Estimated by a model fitted to DFT

1. Rh (metallic rhodium), F hopping between interstitial positions: ML-predicted r2SCAN meta-GGA migration barrier 0.64 eV
2. 3C-carborundum (F-43m, #216), Ta hopping between interstitial positions, q=0: ML-r2SCAN meta-GGA migration barrier 1.83 eV
3. AlAs (aluminium arsenide), P hopping between interstitial positions, q=+3: ML-r2SCAN meta-GGA migration barrier 1.31 eV
4. CdTe (cadmium(II) telluride), nearest-neighbor Si_Cd–O_Te pair: ML-estimated HSE06 hybrid DFT binding energy for (O_Te–Si_Cd) (q = 0) formed from O_Te (q = 0) + Si_Cd (q = 0) (positive means attraction) 0.56 eV
5. m-hafnium dioxide, nearest-neighbor Ti_Hf–Br_O pair: ML-estimated HSE06 hybrid DFT binding energy for Fermi level at the host's own trapped hole's level (positive means attraction) 0.54 eV
6. α-aluminium oxide (R-3c, #167), nearest-neighbor Li_i–Lu_Al pair: ML-HSE06 hybrid DFT binding energy for (Lu_Al–Li_i) (q = +1) formed from Lu_Al (q = 0) + Li_i (q = +1) (positive means attraction) 0.1 eV
7. β-trisilicon tetranitride (P63/m, #176), nearest-neighbor O_i–Te_N pair: ML-predicted HSE06 hybrid DFT (remark: shallow levels aren't counted) (2+/+) double donor level above the valence band 0.52 eV
8. boron nitride (BN) (#216), C atom occupying a B lattice site adjacent to a Zn atom occupying a B lattice site: ML-predicted HSE06 hybrid DFT (remark: shallow levels aren't counted) (+/0) donor level above the valence band 0.29 eV